1. amorphous Sb₀.₀₆Te₀.₄₁S₀.₅₃: ML-r2SCAN+rVV10 (remark: a learned potential made the glass) elastic modulus 17 GPa
2. amorphous Te₀.₈₇Si₀.₁₃O₂: ML-r2SCAN+rVV10 (remark: a learned potential made the glass) elastic modulus 47 GPa
3. amorphous Si80Zr17Ni3 oxide: ML-r2SCAN+rVV10 (remark: a learned potential made the glass) elastic modulus 67 GPa
4. amorphous Si58C42 oxynitride with 6% N: ML-r2SCAN+rVV10 (remark: a learned potential made the glass) elastic modulus 54 GPa